# Values estimated by a neural network

ML-r2SCAN and r2SCAN+rVV10 gives Cs₃Pb₂PaS₆ in C2/m, no. 12 a static k value of 21.1.

ML-r²SCAN gives C₁₀H₄O₂S₄ in P1̄, no. 2 a static k value of 4.65.

ML-r²SCAN gives ThZr3SO7 in R3 a static k value of 24.0.

ML-r²SCAN gives Lu₆Hf₃Sc₂Sn₅S₂₄ in C2, no. 5 a static k value of 28.9.

ML-r2SCAN+U, with HSE06's ε∞ predicts that LiMnP₂O₇ in P2₁, no. 4 has a static k value of 6.9.

ML-r2SCAN+U and HSE06 gives Nd₂Mo₂O₇ in I4₁/a, no. 88 a static k value of 25.5.

ML-r²SCAN predicts that Hf2Mg2Cu4Ge2S13 in I-4 has a static k value of 10.6.

ML-r²SCAN gives spinel HgCr₂S₄ a static k value of 14.0.